Ra2Zn7F18 (P-1, triclinic) was studied in ML-DFT (r2SCAN), where its estimated bandgap energy equals 4.78 eV. MgTaVO6 (P-31c, trigonal) was studied in ML-DFT (r2SCAN), where its hole mass equals 2.32 m_0. A neutral N vacancy in Si15C12N4 (I-43m) (N-rich) was studied in ML-DFT (r2SCAN), where its ΔEf equals 4.98 eV. Dilute-limit Ga incorporation in fcc Au was studied in ML-DFT (r2SCAN), where its solution energy relative to the elemental solute equals -0.22 eV. Within ML-DFT (r2SCAN), Ag2CuNi2O4F6·2H2O (P21/c) is found to have a bulk modulus B0 of 75 GPa. Within ML-r2SCAN+rVV10, amorphous 41.9SiO2–41.9SnO2–16.3Ga2O3 (mol%) (remark: a learned potential made the glass) is found to have a mass density ρm of 4.53 g cm⁻³. Within ML-DFT (r2SCAN), Li2Pd5Ga (Pbam, orthorhombic) is found to have a bulk modulus B0 of 126 GPa. Within ML-r2SCAN+rVV10, amorphous Ni85H15 (ρ = 2.136 g/cm³) (remark: a learned potential made the glass) is found to have a Young's modulus E of 136 GPa.